# Predictions of a model fitted to DFT for possibly hypothetical materials

According to ML-DD-RSH-CAM, the I(S) defect in Mg2SeS (#51) (remark: further charges may be stable) has a donor ionization energy (0/+1) of 0.21 eV. At the ML-hybrid DFT (HSE06) level, the W(Se) defect in WSe2 (#160) (remark: further charges may be stable) shows a donor ionization energy (0/+1) of 0.97 eV.